* FeAu on amorphous HfSiO4: ML-r2SCAN (remark: a learned potential made the glass; this method failed a lab check) effective work function 4.8 eV
* a-Ga0.11Sb0.22Se0.67: ML-r2SCAN+D3 (remark: a learned potential made the glass) predicted bandgap energy with band tails omitted 1.2 eV